| Compound | Symmetry | Theory | Conduction-band effective mass [m₀] |
|---|---|---|---|
| GaPTe2S2 | C2 | ML-r2SCAN+rVV10 | 0.56 |
| BaSnS3 | Pnma | ML-r2SCAN+rVV10 | 0.69 |
| Sr3InRu2O9 | P21/c | ML-r²SCAN | 7.7 |
| Zn2Ga2O5 | P63/mmc | ML-r²SCAN | 0.254 |
| Gd2O2(SO4) | C2/c | ML-r²SCAN | 8.5 |
| KRbMn3O7 | P-1 | ML-r2SCAN+U | 6.3 |
| C22H24O16Cd2 | P-1 | ML-r2SCAN+rVV10 | 5.1 |
| C16H13N3O5 | P21 | ML-r2SCAN+rVV10 | 10.2 |
| H10C16S2BrNO2 | P-1 | ML-r2SCAN+rVV10 | 6.8 |
| Na2GaF5 | Cmcm | ML-r²SCAN | 0.63 |
| HfSeO3 | P-3m1 | ML-r2SCAN+rVV10 | 0.72 |
| CsScPuBr6 | C2 | ML-r2SCAN+rVV10 | 12.9 |
| In2PaI6 | P21/c | ML-r2SCAN+rVV10 | 15.5 |
| LaPO3 | Imma | ML-r2SCAN+U | 1.59 |
| Tl2Ti(NbO4)2 | P2/m | ML-r²SCAN | 1.78 |
| Ti10Po3IBr22 | R-3m | ML-r2SCAN+U+rVV10 | 7.5 |